Rough figures, taken from calculations and perturbed at random.

The approximate r2SCAN (VASP, relaxed, cutoff ev: 500) number for the dopant segregation energy referenced to the bulk of C for Si in plane 4 (site 1, with 2 Ge and 2 Si as neighbours) at a contact of amorphous Ti0.62(Si,Ge)0.38 on Si0.5Ge0.5, sample 1 is -0.07 eV.
The conduction band discontinuity ΔEc (positive if higher in In0.5Al0.5As) that approximate HSE assigns to the junction between the In0.5Al0.5As layer and the underlying (001)-oriented In0.5Ga0.5As is 0.58 eV.
When the V_S-V_W associate in tungstenite (WS2) (P63/mmc, no. 194) (remark: a lower state of v_S–v_W(-1) may be missing) is treated with approximate HSE, the E_CBM - E(-/2-) is 0.10 eV.
For a system consisting of a film of spinel Co3O4(111) on monoclinic ScAl3N4(010) [wurtzite (11-20)], the approximate r2SCAN+rVV10 with HSE06 band edges valence band discontinuity ΔEv (positive if higher in Co3O4) is about -0.21 eV.
Q: What is the approximate r2SCAN+rVV10 work of separation for hexagonal CdSe(0001)A covered by rhombohedral Sb2Te3(0001)? A: 0.45 J/m2.
Approximate r2SCAN+rVV10 with HSE06 band edges puts the valence band discontinuity ΔEv (positive if higher in BiOI) for a PbI2/BiOI heterobilayer (remark: this method failed a lab check: barrier for holes) at 0.94 eV.
For the Cd_Ga-F_N associate in GaN, approximate HSE gives the E(+/-) - E_VBM as 3.21 eV.
